Estimated by a model fitted to DFT

alpha-quartz O2Si in P3221, no. 154, arsenic atom occupying a silicon lattice site adjacent to a vanadium interstitial defect
functional: estimated HSE06 hybrid DFT
remark: shallow levels aren't counted
(+1/0) defect level above the top of the valence band: 4.54 eV